Machine-learning estimates, not calculations

formula & functional & remark & result \\
\hline
TbAs(100) [Fm$\bar{3}$m]/PrOBr(001) [P4/nmm] interface & ML-r²SCAN+rVV10 & this method failed a lab check: work of separation & separation work 0.57 J m-2 \\
TaSi$_{2}$(10$\bar{1}$0) [P6$_{4}$22]/PdSb$_{2}$(110) [Pa$\bar{3}$] interface & ML-r²SCAN+rVV10 & - & separation work 2.59 J m-2 \\
Cu(100) [Fm$\bar{3}$m]/TaTe$_{2}$(20$\bar{1}$) [C2/m] interface & ML-r²SCAN+rVV10 & - & separation work 1.26 J m-2 \\
Mo$_{5}$Si$_{3}$(100) [I4/mcm]/KCl(100) [Fm$\bar{3}$m] interface & ML-r²SCAN+rVV10 & this method failed a lab check: work of separation & separation work 0.78 J m-2 \\
R-3m Sr3V2O8(0001) on P-3m1 CaO2H2(0001) & ML-r²SCAN+rVV10 & - & separation work 0.78 J m-2 \\
Ta(110) on a TaN(110) (rock salt type) substrate & ML-r²SCAN+rVV10 & this method has passed no lab check, and failed one on pairs that react & ideal work of separation (W$_{sep}$) 4.33 J m-2 \\
YNi$_{2}$(111) [Fd$\bar{3}$m]/CdSe(0001)A [P6$_{3}$mc] interface & ML-r²SCAN+rVV10 & this method failed a lab check: work of separation & separation work 2.44 J m-2 \\
Re(0001) on MgCO3(10−14) (calcite structure) & ML-r²SCAN+rVV10 & this method failed a lab check: a work of adhesion's change between two substrates & ideal work of separation (W$_{sep}$) 0.68 J m-2 \\